Crystal & Space group & Case & Theory & Remark & Result \\
\hline
Os5Al3 & P4/mmm & - & ML-r2SCAN & - & plasma frequency 4.62 eV \\
cubic ZrO2(110)/rhombohedral GaF3(01-12) heterostructure & - & - & ML-r2SCAN+rVV10 with HSE06 band edges & - & valence offset (film less substrate) 5.36 eV \\
Li5AsS4Br2 & Pmn21 & - & ML-r2SCAN+rVV10 & - & mean electron mass 1.19 m_e \\
Pt(111) on NbB(010) (CrB structure) & - & - & ML-r2SCAN+rVV10 & this method failed a lab check & work of separation 5.31 J/m² \\
monolayer GaTe on NbN(100) & - & - & ML-r2SCAN+rVV10 with HSE06 band edges & this method failed a lab check & electron barrier 0.28 eV \\
amorphous Ta81Ti19 oxide & - & - & ML-r2SCAN & a learned potential made the glass & static dielectric constant 20.7 \\
Hf2Te4P4RuPb2 & Cc & neutral Te vacancy (V_{Te}), Te-rich & ML-r2SCAN+rVV10 & - & defect formation energy 1.74 eV \\
TiK2Cl4F & P4/mmm & - & ML-r2SCAN+U & - & mean electron mass 13.5 m_e \\
C20H24 & R-3 & - & ML-r2SCAN+rVV10 & - & hole mass 4.6 m_e \\
GeAsTe3 & P-31m & neutral Te vacancy (V_{Te}), Te-rich & ML-r2SCAN+rVV10 & - & defect formation energy 0.92 eV \\
bismuth(V) fluoride (BiF5) & I4/m & O incorporated on the Bi sublattice (O_{Bi}) & ML-HSE06 & further charges may be stable & transition level above valence band (+1/0) 1.63 eV \\
amorphous Ti63Si29La8 oxide & - & - & ML-r2SCAN & a learned potential made the glass & formation energy -2.99 eV/atom \\